Surrogate-model predictions

We ran ML-r2SCAN+rVV10 on P63/mcm Zr5Ge3(10-10) on P-3m1 Cs2PtC2(10-10) (remark: this method failed a lab check: work of separation) and found that its interfacial work of separation is 0.68 J m⁻².
We ran ML-r2SCAN+rVV10 on the cubic cesium hexachlorostannate (111)/rhombohedral yttrium oxyfluoride (0001) interface and found that its interfacial work of separation is 0.31 J m⁻².
We ran ML-r2SCAN+rVV10 on the hexagonal BaAgSb(10-10)/cubic calcium sulfide (100) interface and found that its interfacial work of separation is 0.46 J m⁻².
When the tetragonal TiGa3(001)/tetragonal MnIr(112) interface is calculated with ML-r2SCAN+rVV10, the interfacial work of separation is 3.99 J m⁻².